These calculated values have been blurred a little, so none is exact.

For Se replacing Si in the amorphous Ti0.50(Si,Ge)0.50 contact film on Si0.5Ge0.5 (site 6, 4 Ti and 2 Si neighbors, wide sample 10), the segregation energy from the bulk at the approximate r²SCAN (VASP, relaxed) level of theory is -2.3 eV.
For an amorphous Ti0.50Ge0.50 contact on Ge (sample 1) with Ga in place of the Ge atom at site 7 in the film (adjacent to 7 Ti and 1 Ge), approximate r²SCAN (VASP, relaxed, force limit: 0.01) gives the segregation energy from the bulk as 0.35 eV.
The approximate r²SCAN (VASP, unrelaxed) number for the segregation energy from the bulk of Sb substituting for Ge in plane 3 (site 1, 4 Ge neighbors) at the a-Ti0.50Ge0.50/Ge interface, sample 2 is -0.41 eV.
Property: segregation energy from the bulk; system: In substituting for Si in plane 3 (site 2, 4 Si neighbors) at the a-Ti0.50Si0.50/Si interface, sample 10; approximate r²SCAN (VASP, relaxed, spin orbit: False) value: -0.93 eV.
For the B dopant occupying Si site 4 in plane 2 of an amorphous Ti0.50Si0.50 contact to Si (3 Ti and 3 Si nearest neighbors, sample 14), approximate r²SCAN (VASP, relaxed) gives the segregation energy from the bulk as about -0.7 eV.
In this work, the segregation energy from the bulk for sample 1 of Si0.5Ge0.5 contacted by amorphous Ti0.62(Si,Ge)0.38 with the Si atom at site 1 of plane 3 (adjacent to 2 Ge and 2 Si) replaced by B at the approximate r²SCAN (VASP, relaxed) level is 0.0 eV.
Checked the approximate HSE06+SOC segregation energy from the bulk for Se substituting for Si in plane 3 (site 2, 4 Si neighbors) at the a-Ti0.50Si0.50/Si interface, sample 21 and got -1.52 eV.
